formula  symmetry  case  theory  result
NaBeSbO4  Pnma  (011) slab  ML-r2SCAN  E_surf 1.06 J m⁻²
DyFe5P3  Pnma  (100) surface  ML-RPBE  Ead of Cl using RPBE -2.06 eV
SrMnSn10Br24  I4mm  -  ML-r²SCAN+rVV10  estimated Eg 2.18 eV
Li8H12Pt7Rh  P4/mmm  -  ML-r2SCAN  bulk elastic modulus 113 GPa